amorphous Al73Si20Ca7 oxide / ML-r2SCAN with HSE06's shift (remark: a learned potential made the glass; this method failed a lab check) / estimated optical band gap (Tauc): 5.88 eV
GdAcO3 [P63cm] / ML-DFT-PBEsol (remark: without LO-TO splitting) / ω_max(Γ): 555 cm⁻¹
LiLuP2S6(11-2) surface [C2/c] / ML-r2SCAN+rVV10 / γ_surf: 0.34 J m-2
Zn4MoN4(-132) surface [P1] / ML-DFT-r2SCAN / work function φ: 4.07 eV
SrAl2O6 [P-31m] / ML-r2SCAN+rVV10 / lattice contribution to the thermal conductivity at 300 K (directional average, single isotope per element, r2SCAN + BTE): 12.0 W/mK
SrCaMgAl3Si3P [Pm] / ML-DFT-r2SCAN / E_f: -0.51 eV per atom
Fe3Si on Si(001), with segregated Ge / ML-r2SCAN with HSE06 band edges (remark: this method failed a lab check) / Φ_Bn: 0.49 eV
AgMg(110) on V2O5(001) (shcherbinaite structure) / ML-r2SCAN+rVV10 (remark: this method failed a lab check) / work of separation: 2.15 J m-2